Estimated by a model fitted to DFT

crystal & space group & case & method & remark & result \\
\hline
zinc-blende InP & - & complex of O in place of one P atom and Ta on the In site & ML-estimated HSE06 & shallow levels aren't counted & transition level above valence band (+1/0) 1.29 eV \\
crystalline InGaZnO4, with Ga and Zn ordered in rows & - & Fe occupying one Zn site immediately neighbouring the S-on-O substitution & ML-HSE06 & shallow levels aren't counted & transition level above valence band (+1/0) 2.09 eV \\
h-BN & P63/mmc & Hf_B substitutional defect as a nearest neighbour of Zr at a site normally held by B & ML-predicted HSE06 & shallow levels aren't counted & 0/-1 thermodynamic level (from VBM) 4.62 eV \\
tetragonal rutile SnO2 & - & Ni in place of one Sn atom paired with a vacancy on the Sn site & ML-estimated HSE06 & shallow levels aren't counted & -2/-3 level relative to the VBM 2.71 eV \\
Si-I & - & complex of Y substituting for Si and one Al atom in place of a host Si atom at nearest-neighbour separation & ML-estimated HSE06 & shallow levels aren't counted & ε(+1/0) referenced to the valence band edge 0.25 eV \\
monoclinic HfO2 & - & Mg_Hf substitution beside Lu at a Hf site & ML-HSE06 & shallow levels aren't counted & -1/-3 level, VBM-referenced 1.68 eV \\
tetragonal SrTiO3 & - & substitutional Na on the Ti site as a nearest neighbour of Cl at a site normally held by O & ML-predicted HSE06 & shallow levels aren't counted & ε(+1/0) referenced to the valence band edge 0.5 eV \\
anatase TiO2 & I41/amd & complex of a Br_O substitution and yttrium replacing a titanium atom & ML-HSE06 & shallow levels aren't counted & thermodynamic +2/0 level above the valence band 1.13 eV \\